Neural-network predictions:

Crystal, Method, Remark, Work of separation per unit area [J m-2]
6H SiC(0001)B/Bi2TeO6(110), ML-r2SCAN+rVV10, this method failed a lab check, 3.54